Learned estimates of DFT results for real and hypothetical materials:

When HoTiTaO₆ (P2₁/c, monoclinic) is calculated with ML-r2SCAN+U (remark: without LO-TO splitting), the top zone-centre optical mode is 848 cm⁻¹.
We ran ML-r2SCAN+rVV10 with HSE06 band edges on the cubic Ag(110)/monoclinic LuTaO₄(111̄) contact (remark: this method failed a lab check) and found that its barrier height Φ_Bn is 1.33 eV.
When Er₂FeC₂ (C2/m, monoclinic) is calculated with ML-r²SCAN (remark: 4f levels left out), the estimated VBM–CBM gap is 0.00 eV.
We ran ML-r²SCAN on RhO₂/GaP(001) and found that its γ_int is -2.70 J/m².
We ran ML-r2SCAN+rVV10 with HSE06 band edges on the hexagonal RhTe(101̄1)/cubic SnTe(100) contact (remark: this method failed a lab check) and found that its barrier height Φ_Bn is 0.45 eV.
We ran ML-r2SCAN+rVV10 on the (101) surface of KSn3As3 (Pnma) and found that its ionization potential is 3.90 eV.
When Ca₂Nb₅Si₂N₆ (I4̄m2, tetragonal) is calculated with ML-r2SCAN, from the Fermi surface, the average unscreened plasma frequency is 3.14 eV.
When SrCuSb₂ (Pnma, orthorhombic) is calculated with ML-r²SCAN, the formation energy is -0.58 eV per atom.